Estimates, from a fitted model

compound | ML-estimated maximum zone-centre phonon frequency [cm⁻¹]
C2N2Pt: 2688
HoH0.8O1.2: 1294
V3RuC2 (vanadium ruthenium carbide): 668
K6EuCl8 (potassium europium chloride): 199
MnNO3: 1331
Tb3Mn2F13 (terbium manganese fluoride): 542
RbAuN2: 1480
Ca2CoS3 (calcium cobalt sulfide): 374
ZnWN2 (zinc tungsten nitride): 784
BaPtO3 (barium platinum oxide) [Cmcm]: 626
BaZrIn2S6 (barium zirconium indium sulfide): 378
Mn0.83Fe0.17CO3: 1469
MnWN2 (manganese tungsten nitride): 665
NiInS2 (nickel indium sulfide): 346
F4ORbV: 1039
BaSm2O4 (barium samarium oxide): 562
Nd6Gd5AgSn6S29: 356
BO3 [P63/m]: 1566
Ba2Cu0.08Ni0.92O3: 622
GeNi3O11W2: 915
PC: 1037
ZnGe2: 241
K3Bi2Br9: 190
Cs3Ni2F7 (cesium nickel fluoride): 485
Sr3MoO6 (strontium molybdenum oxide) [P21/c]: 776
V0.91Se0.4S1.6: 426
V0.17Zn2P1.83O7 [C2/m]: 1232
Bi2KO11Sb3: 788
Ga6LiNbO30Y12: 803
O4Rb4Si: 874
La4TiSe4O4: 550
Na2O8W2Zn: 942